Surrogate-model predictions

Fe$_{3}$Al$_{2}$Si$_{4}$ (010)/Ti$_{5}$Si$_{3}$ (10$\bar{1}$0) junction / ML-predicted r2SCAN+rVV10 / work of separation 3.62 J/m²
Ni$_{3}$P (100)/cubic CdSe (100) junction / ML-predicted r2SCAN+rVV10 (remark: this method failed a lab check: work of separation) / work of separation 1.86 J/m²
K (110)/TaN (10$\bar{1}$1) (P$\bar{6}$m2) junction / ML-predicted r2SCAN+rVV10 / work of separation 0.97 J/m²
CdTe (111)B/BaMg$_{2}$As$_{2}$ (0001) junction / ML-predicted r2SCAN+rVV10 / work of separation 0.81 J/m²
AuSn$_{4}$ (010)/CoPt (001) junction / ML-predicted r2SCAN+rVV10 / work of separation 3.06 J/m²
P21 HfZrO4(001) [ferroelectric hafnia (100)] on R-3m Ge4As2Te7(0001) / ML-predicted r2SCAN+rVV10 / work of separation 0.44 J/m²
I4/mcm Mo5Ge3(101) on P4/mmm NbIr(101) / ML-predicted r2SCAN+rVV10 / work of separation 4.31 J/m²
V$_{2}$AlC (10$\bar{1}$0)/TiTe$_{2}$ (0001) junction / ML-predicted r2SCAN+rVV10 / work of separation 0.76 J/m²
TiIr$_{3}$ (110)/BiFeO$_{3}$ (11$\bar{2}$0) junction / ML-predicted r2SCAN+rVV10 (remark: this method failed a lab check: work of separation) / work of separation 3.31 J/m²
P21/c As2Se3(010) on F-43m LuNiSb(110) / ML-predicted r2SCAN+rVV10 / work of separation 1.27 J/m²
Cu (100)/hexagonal CuAlO$_{2}$ (10$\bar{1}$0) junction / ML-predicted r2SCAN+rVV10 (remark: this method failed a lab check: work of separation) / work of separation 1.08 J/m²
HfB$_{12}$ (111)/FeSn (0001) junction / ML-predicted r2SCAN+rVV10 / work of separation 5.19 J/m²
SiSe$_{2}$ (010)/As$_{2}$Se$_{3}$ (010) junction / ML-predicted r2SCAN+rVV10 / work of separation 0.22 J/m²
Cu (001) coating on RhSi (110) / ML-predicted r2SCAN+rVV10 (remark: this method has passed no lab check, and failed one on pairs that react) / work of separation 2.94 J/m²
Fm-3m Na2O(111) on P41212 TeO2(101) / ML-predicted r2SCAN+rVV10 / work of separation 0.8 J/m²
Co$_{2}$Si (001)/Al (111) junction / ML-predicted r2SCAN+rVV10 / work of separation 3.67 J/m²
β-Co (111)/Ti$_{8}$C$_{5}$ (01$\bar{1}$2) junction / ML-predicted r2SCAN+rVV10 / work of separation 3.78 J/m²
SnSe (100) (Pnma)/ThO$_{2}$ (111) junction / ML-predicted r2SCAN+rVV10 / work of separation 0.45 J/m²
Fm-3m Ag(111) on Pnnm RuAs2(010) / ML-predicted r2SCAN+rVV10 (remark: this method failed a lab check: work of separation) / work of separation 1.6 J/m²
I-42d CuAlS2(101) on C2/m Lu2Si2O7(010) / ML-predicted r2SCAN+rVV10 / work of separation 0.96 J/m²
Ti$_{3}$O (10$\bar{1}$0)/ThCu$_{2}$P$_{2}$ (0001) junction / ML-predicted r2SCAN+rVV10 (remark: this method failed a lab check: work of separation) / work of separation 2.7 J/m²
Cu (110)/GdTaO$_{4}$ (010) junction / ML-predicted r2SCAN+rVV10 (remark: this method failed a lab check: work of separation) / work of separation 1.07 J/m²
Sb$_{2}$Te$_{3}$ (0001)/zinc-blende BN (110) junction / ML-predicted r2SCAN+rVV10 / work of separation 0.34 J/m²
Mg (0001)/CaAg (001) junction / ML-predicted r2SCAN+rVV10 / work of separation 1.38 J/m²
ZrSi$_{2}$ (010)/Al (110) junction / ML-predicted r2SCAN+rVV10 / work of separation 2.31 J/m²
ThRh$_{3}$ (111)/TbPO$_{4}$ (110) junction / ML-predicted r2SCAN+rVV10 (remark: this method failed a lab check: work of separation) / work of separation 1.53 J/m²
HfSi$_{2}$ (021)/MnAs (10$\bar{1}$1) junction / ML-predicted r2SCAN+rVV10 / work of separation 1.94 J/m²
P63/mmc Er(10-10) on P63/mmc BN(0001) / ML-predicted r2SCAN+rVV10 (remark: this method failed a lab check: work of separation) / work of separation 0.65 J/m²
AuZn (111)/RbCaF$_{3}$ (100) junction / ML-predicted r2SCAN+rVV10 (remark: this method failed a lab check: work of separation) / work of separation 0.61 J/m²
PrH$_{2}$ (110)/ZnSe (110) junction / ML-predicted r2SCAN+rVV10 (remark: this method failed a lab check: work of separation) / work of separation 1.39 J/m²
TbTe (100)/PrH$_{2}$ (110) junction / ML-predicted r2SCAN+rVV10 / work of separation 1.04 J/m²
Rh (111) coating on Sb$_{2}$O$_{3}$ (100) / ML-predicted r2SCAN+rVV10 (remark: this method failed a lab check: a work of adhesion's change between two substrates) / work of separation 0.8 J/m²